compound; space group; system; method; remark; result
orthorhombic Ag2LaCl5; #62; -; ML-r2SCAN+rVV10; without LO-TO splitting; top zone-centre optical mode 251 cm^-1
BeO(10-10) (P6_3mc) with a BaBiO3(111) (C2/m) overlayer; -; -; ML-r2SCAN+rVV10; this method failed a lab check; work of separation (WoS) 1.3 J m-2
CdSr on amorphous ZrO2; -; -; ML-r2SCAN; "a learned potential made the glass; this method failed a lab check"; gate electrode EWF 3.5 eV
triclinic Cu4P3Se4; #2; at T = 300 K; ML-r2SCAN+rVV10; -; isotopically pure lattice thermal conductivity 1.1 W/mK